Compound	Space group	Case	Method	Remark	Charge-state transition level (+/0) under the CBM [eV]
Be2MgO3	P-3m1	Eu substitutional on Be	ML-DFT-HSE06	further charges may be stable	3.84
In4Se3S	R3m	Se on S's site	ML-r²SCAN with HSE06 band edges	further charges may be stable	1.41
Cs6K2Te3S9	Cmc21	H on Te's site	ML-r²SCAN+rVV10 with HSE06 band edges	further charges may be stable	1.28
BeFPSr	P4/nmm	F-site vacancy	ML-DFT-HSE06	further charges may be stable	0.23
CuInSe3Sr	P21/m	Sn substitutional on In	ML-r²SCAN with HSE06 band edges	further charges may be stable	0.53
LaAs2	Cc	S on As's site	ML-r²SCAN with HSE06 band edges	further charges may be stable	0.00
CaMgSi2O6 (calcium magnesium disilicate)	C2/c	Ga substitutional on Mg	ML-DFT-HSE06	further charges may be stable	1.31
BaCF2O3Sr	P63/m	antisite O on the F sublattice	ML-r²SCAN with HSE06 band edges	further charges may be stable	6.58
Ba3(BO3)2	R-3c	interstitial B	ML-r²SCAN with HSE06 band edges	further charges may be stable	1.52
LaYO3	Pnma	Zr on La's site	ML-r²SCAN with HSE06 band edges	further charges may be stable	1.38
Bi2Ti4O11	C2/c	Br on O's site	ML-r²SCAN with HSE06 band edges	further charges may be stable	0.15
CaFGaO4Sr2	I4/mcm	F-site vacancy	ML-r²SCAN with HSE06 band edges	further charges may be stable	1.95
Ga2GeMgN4	I-42m	C substitutional on N	ML-DFT-HSE06	further charges may be stable	3.28
Zr(CO3)2 (zirconium dicarbonate)	P21/c	Nb substitutional on Zr	ML-DFT-HSE06	further charges may be stable	1.86
WO3 (tungstia)	P21/c	H in an interstitial position	ML-DFT-HSE06	further charges may be stable	0.00
O5Sn2Zn	Cmcm	H in an interstitial position	ML-r²SCAN with HSE06 band edges	further charges may be stable	0.00
Mg2Si2AsP3	C2	Cr on Mg's site	ML-r²SCAN with HSE06 band edges	further charges may be stable	1.49
MgNiO7P2	P21	O self-interstitial	ML-r²SCAN with HSE06 band edges	further charges may be stable	4.74
ordered In1.75Al0.25O3	P-1	N substitutional on O	ML-DFT-HSE06	further charges may be stable	1.77
GaN	P63mc	interstitial Ga	ML-DFT-HSE06	further charges may be stable	0.04
WMoSe4	Cmm2	Ni on Mo's site	ML-r²SCAN+rVV10 with HSE06 band edges	further charges may be stable	1.32
In2O7Ti2	C2/m	H in an interstitial position	ML-DD-RSH-CAM	further charges may be stable	1.23
ordered ZnSnSb0.5P1.5	C2	Sb-site vacancy	ML-DD-RSH-CAM	further charges may be stable	0.74
As2GeSr	I-42d	antisite Ge on the Sr sublattice	ML-r²SCAN with HSE06 band edges	further charges may be stable	1.00
ordered CaSnAs1.5P0.5	C2	In substitutional on Sn	ML-DD-RSH-CAM	further charges may be stable	1.43
Ag2HgGeS4	Pc	Nd on Hg's site	ML-DD-RSH-CAM	further charges may be stable; 4f levels left out	0.06
ZnS	F-43m	Al on Zn's site	ML-DFT-HSE06	further charges may be stable	0.01
As3Cs3In2	C2/m	In self-interstitial	ML-r²SCAN+rVV10 with HSE06 band edges	further charges may be stable	0.23
F3HMgRb2	Immm	Al substitutional on Mg	ML-DFT-HSE06	further charges may be stable	1.04
Ca2NF	Fd-3m	Sc on Ca's site	ML-DFT-HSE06	further charges may be stable	0.67
BeZnSi2P4	I-4	Hf on Be's site	ML-DD-RSH-CAM	further charges may be stable	0.33
Mg5Se4S	Immm	Fe on Mg's site	ML-DFT-HSE06	further charges may be stable	2.10